Machine-learning estimates, not calculations

Within ML-r2SCAN+rVV10, hexagonal Re(0001) on top of orthorhombic Si2CN4(100) (remark: this method failed a lab check: work of separation) is found to have a work of separation W_sep of 2.17 J/m^2.

Within ML-r2SCAN+rVV10, Pm-3m NdB6(111) on Im-3m Li(111) is found to have a work of separation W_sep of 1.54 J/m^2.

hexagonal YbSi2(11-20) on top of trigonal TiSe2(0001) was studied in ML-r2SCAN+rVV10, where its work of separation W_sep equals 0.82 J/m^2.

Within ML-r2SCAN+rVV10, hexagonal NbN(10-10) on top of orthorhombic Cu2GeTe3(010) is found to have a work of separation W_sep of 0.54 J/m^2.

orthorhombic Pd3Te2(110) on top of cubic TiRu(110) was studied in ML-r2SCAN+rVV10, where its work of separation W_sep equals 3.47 J/m^2.

orthorhombic Pd7Se4(110) on top of tetragonal CuAlSe2(101) was studied in ML-r2SCAN+rVV10 (remark: this method failed a lab check: work of separation), where its work of separation W_sep equals 1.13 J/m^2.

orthorhombic YGe3(001) on top of cubic Pb(111) was studied in ML-r2SCAN+rVV10, where its work of separation W_sep equals 1.14 J/m^2.

Within ML-r2SCAN+rVV10, cubic Rh(110) on top of cubic CuCl(110) (remark: this method failed a lab check: work of separation) is found to have a work of separation W_sep of 1.86 J/m^2.

tetragonal Pt2Si(101) on top of cubic ErMg(110) was studied in ML-r2SCAN+rVV10, where its work of separation W_sep equals 3.54 J/m^2.

Within ML-r2SCAN+rVV10, orthorhombic MgSiN2(010) on top of rhombohedral B6P(10-11) is found to have a work of separation W_sep of 2.35 J/m^2.

cubic Au(100) on top of hexagonal CdSe(11-20) was studied in ML-r2SCAN+rVV10 (remark: this method failed a lab check: work of separation), where its work of separation W_sep equals 0.97 J/m^2.

Within ML-r2SCAN+rVV10, Pmmn Cu3Al(001) on Im-3m Cr(100) is found to have a work of separation W_sep of 3.03 J/m^2.